Neural-network predictions:

Mg3WN4 (space group Pmn21), (110) surface; ML-DFT-r2SCAN; surface energy 1.30 J/m²
Pt7B3(11-22) surface (space group P63mc, No. 186); ML-DFT-PBEsol; surface energy 1.71 J/m²
Cs6PdGe4Cl24(101) surface (space group C2/m, No. 12); ML-DFT-r2SCAN; surface energy 0.07 J/m²
FeCoBe2(110) surface (space group Fm-3m, No. 225); ML-DFT-r2SCAN; surface energy 2.55 J/m²
Ti4CrFe3 (space group P4/mmm), (101) surface; ML-DFT-r2SCAN; surface energy 2.67 J/m²
Ga4Cu3TeRh2S10(001) surface (space group I-4m2, No. 119); ML-r²SCAN+rVV10; surface energy 0.71 J/m²
YCu6Ga4 (space group P-6m2), (11-20) surface; ML-DFT-r2SCAN; surface energy 1.34 J/m²
Ca3YHgRh3(110) surface (space group P-43m, No. 215); ML-DFT-r2SCAN; surface energy 0.97 J/m²
Ba6RuSn2(111) surface (space group Fm-3m, No. 225); ML-DFT-r2SCAN; surface energy 0.35 J/m²
HgMg2Se3(101) surface (space group Cc, No. 9); ML-r²SCAN+rVV10; surface energy 0.52 J/m²
C17H17N3(010) surface (space group P-1, No. 2); ML-DFT-r2SCAN; surface energy 0.03 J/m²
Pt15Ni16Ag (space group Fm-3m), (111) surface; ML-DFT-r2SCAN; surface energy 1.80 J/m²